C3H6N2O4 (space group Imma) by ML-B3LYP (remark: without LO-TO splitting) => highest optical phonon frequency at Γ 3456 cm⁻¹
La0.5Bi0.5LuO3/KTaO3 on KNb0.25Sb0.75O3(001) by an ML model of a dielectric-dependent hybrid + spin-orbit coupling (remark: this method failed a lab check) => valence band offset ΔE$_{v}$ (positive if lower in KTaO$_{3}$) 1.3 eV
Ca$_{2}$Fe$_{2}$CoPt$_{4}$ (space group Im$\bar{3}$m) by ML-r²SCAN => bulk elastic modulus 129 GPa
ScRu(210) surface (space group Pm$\bar{3}$m) by ML-r²SCAN => surface energy σ 2.2 J m⁻²
Pb in Ir at 900 K by ML-r²SCAN => free energy of grain boundary segregation -1.3 eV
BaTc$_{2}$Au$_{2}$F$_{16}$ (space group P1), vacancy on the fluorine sublattice (V$_\text{F}$) by ML-r²SCAN with HSE06 band edges (remark: further charges may be stable) => (+/0) charge transition level above the VBM 1.3 eV
NaGaSn (space group P63mc) by ML-r²SCAN => electrical resistivity at 300 K 55 μΩ·cm
interface of β-Al$_{0.5}$In$_{0.5}$GaO$_{3}$ with β-(Al$_{0.125}$Ga$_{0.875}$)$_{2}$O$_{3}$ on a ($\bar{2}$01) β-Al$_{0.75}$In$_{0.5}$Ga$_{0.75}$O$_{3}$ substrate by an ML model of a dielectric-dependent hybrid + spin-orbit coupling (remark: this method failed a lab check) => conduction band offset ΔE$_{c}$ (positive if lower in β-Al$_{0.5}$In$_{0.5}$GaO$_{3}$) -0.1 eV
a-Si$_{0.65}$Al$_{0.35}$O$_{1.327}$N$_{0.332}$ by ML-r²SCAN+rVV10 (remark: a learned potential made the glass) => volumetric mass density 2.7 g/cm^3
P63/mmc Cr2AlC(0001) on P-43m Cu3TaS4(110) by ML-r²SCAN+rVV10 with HSE06 band edges (remark: this method failed a lab check) => Φ$_{Bn}$ 1.0 eV
monolayer phosphorene contacted by Nb(100) by ML-r²SCAN+rVV10 with HSE06 band edges (remark: this method failed a lab check) => Φ$_{Bn}$ 0.9 eV
CrSi$_{3}$Ga$_{2}$ (space group Cmmm) by ML-r²SCAN => enthalpy of formation 0.1 eV atom⁻¹
Ag$_{2}$ZnF$_{4}$(111) surface (space group Fd$\bar{3}$m) by ML-r²SCAN => ionisation energy 6.2 eV
La12Fe20O47Te (space group P1), (01-1) surface by ML-r²SCAN => surface energy σ 1.1 J m⁻²
PdPtSO$_{6}$ (space group P$\bar{3}$1c) by ML-r²SCAN => G 72 GPa
C2/c Lu2SiO5(11-1) on Pnma GeSe(100) by ML-r²SCAN+rVV10 (remark: this method failed a lab check) => work of separation 0.7 J m⁻²
SrNb$_{2}$O$_{6}$(010) (P2$_{1}$/c) with a CaTiO$_{3}$(001) (Pnma) overlayer by ML-r²SCAN+rVV10 with HSE06 band edges => valence band offset ΔE$_{v}$ (positive if lower in SrNb$_{2}$O$_{6}$) 0.2 eV
Zn2As2O7 (space group C2/c) by ML-r²SCAN (remark: without LO-TO splitting) => highest optical phonon frequency at Γ 947 cm⁻¹
K3TlIn4Cl8 (space group Amm2) by ML-r²SCAN+rVV10 => G 8 GPa
Sc$_{4}$SnS$_{3}$ (space group P2/c) by ML-r²SCAN => electrical resistivity at 300 K 39 μΩ·cm
indium(III) bromide (space group R$\bar{3}$) by ML-r²SCAN+rVV10 => G 9 GPa
a-Fe$_{30}$P$_{70}$ (at.%, ρ = 2.865 g/cm³) by ML-r²SCAN+rVV10 (remark: a learned potential made the glass) => per-atom formation energy -0.2 eV atom⁻¹
InP/In0.625Ga0.375As on GaAs(001) by ML-HSE06 + spin-orbit coupling (remark: this method failed a lab check) => valence band offset ΔE$_{v}$ (positive if lower in In$_{0.625}$Ga$_{0.375}$As) -0.5 eV
SrCr$_{2}$(P$_{2}$O$_{7}$)$_{2}$ (space group P$\bar{1}$) by ML-r²SCAN+U => electron band mass 4 m_0